GaAl3Sb4 (Pnma); ML-r²SCAN; electronic permittivity: 11.7
BP(001) with a Sm overlayer; ML-r²SCAN; interface energy: -1.10 J/m²
monoclinic Ge4Li2MgO15SiY2 (No. 12); ML-r²SCAN; predicted band gap: 4.36 eV
Sc (P63/mmc), dilute Fe solute; ML-r²SCAN; heat of solution from its element: 0.77 eV
Pd (Fm-3m), dilute Cu solute; ML-r²SCAN; heat of solution from its element: -0.19 eV
monoclinic C2Mo2Ta (No. 15); ML-r²SCAN; predicted band gap: 0.00 eV
TiN(001) on spinel-structured ZnGa2O4(001); ML-r²SCAN+rVV10 with HSE06 band edges; electron barrier: 0.03 eV
triclinic AsCrK (No. 1); ML-HSE; predicted band gap: 0.37 eV